Surrogate-model predictions:

InGaAs (In fraction 0.6875)–Zn0.5Cd0.5S0.125Se0.4375Te0.4375 heterointerface on GaAs0.25Sb0.75(001) by ML-HSE06 with spin–orbit coupling (remark: this method failed a lab check) -> CBO (second layer − the first layer) 0.68 eV